## RuMn3Pd12 (Im-3m)
ML-r²SCAN results
density of states at the Fermi level: 0.82 per eV per atom

## AgAu₄In₂Tb (R3̄m)
ML-r²SCAN results
E_coh per atom: 3.62 eV per atom

## CeK₂Sc₂Se₆ (C2/m), Ce vacancy, defect formation energy minimized over growth conditions
ML-r2SCAN with HSE06 band edges results
remark: further charges may be stable
formation energy at the VBM for charge state +2: 1.78 eV

## EuF₅Rb₂ (C2/m)
ML-r²SCAN results
splitting between the top valence band and the next same-spin band: 0.003 eV

## Br₄CuLi₂ (C2/m)
ML-r2SCAN shifted to the HSE06 gap results
Abbe's number: 8.6

## GeIr₂LaMo (P4/nmm)
ML-r²SCAN results
C_abs/V of a small sphere in water (400–700 nm): 10.2 μm²/μm³

## BrHg (I4/mmm)
ML-r2SCAN+rVV10 results
effective electron mass in the c direction: 0.249 m₀

## CeH₄Pa (R3)
ML-r²SCAN results
R(450 nm): 31.2 %